Estimated by a model fitted to DFT

* Ta2C(01-11) (P-3m1)/SrAg5(10-10) (P6/mmm) stack: ML-r²SCAN+rVV10 interfacial work of separation 2.15 J/m2
* BiO2(100) (C2/c)/ZnAl2O4(111) (Fd-3m) stack: ML-r²SCAN+rVV10 interfacial work of separation 2.58 J/m2